Estimates from a network trained on simulations for real and hypothetical materials (not first-principles results).

Crystal & Space group & System & Theory & Result \\
\hline
Au5 La5 Ni2 Ta53 & Pm-3m, #221 & - & ML-GGA-PBEsol & shear modulus G 58 GPa \\
B2 N12 P6 Th9 Zn6 & P-1, #2 & - & ML-r²SCAN & estimated band-gap energy 0.92 eV \\
HfPtGe & Pnma & (110) surface & ML-RPBE & RPBE adsorption energy of H -0.42 eV \\
Ag2 Mg1 S3 Si1 Te1 & Cm, #8 & - & ML-r²SCAN & shear modulus G 16.7 GPa \\